Estimates, from a fitted model

# ML-estimated highest phonon frequency [cm^-1]
ZnTiF6 is 655
Mn2Fe2S5 is 364
Be3Ge0.7P0.3 is 676
NdHo3FeS6O is 450
CaLi(ReO4)3 is 1036
PrInS3 is 335
Ce4.4La6.6O20 is 575
LiRhGe2 is 392
Mg2As1.89P0.11O7 [C2/m] is 1065
BaPtF6 is 606
VFeSO7 is 1305
Ba2TiClF7 is 667
CoPbF4 [P4/nmm] is 478
Ca2CdO3 is 476
Eu3Gd6Be4Se14S2 is 447
VGa4O8 is 852